Machine-learned estimates follow: all values approximate what the named method would give, and none is a calculation or measurement. Some random noise has been added.

In the case of an interface holding Cl at 0.56 monolayer coverage between Ta(110) and polar orthorhombic hafnia-type HfO2(110) (remark: not checked against measurements), the work of separation after relaxation from ML-predicted r²SCAN is 0.7 J/m².
The work of adhesion (energy per area to part the interface into relaxed surfaces, leaving the impurity where the energy is lower) for W(110) bonded to polar orthorhombic hafnia-type HfO2(110) with a sheet density of 6.8e14 N atoms per cm² in between (remark: this method failed a lab check: a work of adhesion's change between two substrates), according to ML-predicted r2SCAN+rVV10, is about 2.0 J/m².
The ML-predicted r²SCAN result for the relaxed separation energy per unit area of In(101) deposited over an amount of S equivalent to 0.38 ML on Ta2C(0001) (remark: not checked against measurements) is about 1.4 J/m².
For VN(110) covered first with a sheet density of 4.2e14 S atoms per cm² and then with Cr(110) (remark: not checked against measurements), the interfacial work of separation (both surfaces relaxed, impurity retained by the one that binds it more strongly) expected from ML-predicted r²SCAN is 1.14 J/m².
The ML-predicted r2SCAN+rVV10 data give the relaxed work of separation for the Au(111)/W2C(111) interface with Cl at a coverage of 1/4 ML (remark: this method has passed no lab check, and failed one on pairs that react) as about 1.4 J/m².
The ML-predicted r2SCAN+rVV10 functional places the interfacial work of separation (both surfaces relaxed, impurity retained by the one that binds it more strongly) for the Au(111)/Nb-terminated NbB2(0001) interface after the addition of S at a dose of 6.0e14 cm^-2 (remark: this method has passed no lab check, and failed one on pairs that react) at 1.3 J/m².
The work of separation that ML-predicted r2SCAN+rVV10 assigns to the Zn(0001)/Li2O(110) interface with B at 0.70 monolayer coverage (remark: this method failed a lab check: a work of adhesion's change between two substrates) is 0.9 J/m².
The ML-predicted r2SCAN+rVV10 prediction for the relaxed work of separation (impurity left on the energetically preferred surface) of the Nb(110)/BaO-terminated BaTiO3(001) interface after the addition of N at an areal density of 9.5 nm^-2 (remark: this method failed a lab check: a work of adhesion's change between two substrates) is 1.3 J/m².
ML-predicted r2SCAN+rVV10 puts the impurity-modified work of separation for a layer of Mg(0001) on a substrate of W-terminated WC(0001) with 3.0e14 atoms/cm² of F sandwiched between them (remark: this method has passed no lab check, and failed one on pairs that react) at about 2.1 J/m².
The ML-predicted r2SCAN+rVV10 prediction for the relaxed work of separation of Ag(111)/C49-type TiSi2(001) with 9.8 B atoms per square nanometre between film and substrate (remark: this method has passed no lab check, and failed one on pairs that react) is 1.8 J/m².
Using ML-predicted r2SCAN+rVV10, we find that the relaxed adhesion energy (work per area to split the interface, minimized over which surface keeps the impurity) for the Ni(111)/tetragonal zirconia-type ZrO2(101) junction incorporating Zr at 1/4 monolayer coverage (remark: this method failed a lab check: a work of adhesion's change between two substrates) is 1.47 J/m².
